Estimates for ideal, clean interfaces

[surrogate r2SCAN+rVV10] tetragonal barium titanate (110) deposited on Gd3BiO3 (100): work of separation = 1.79 J/m²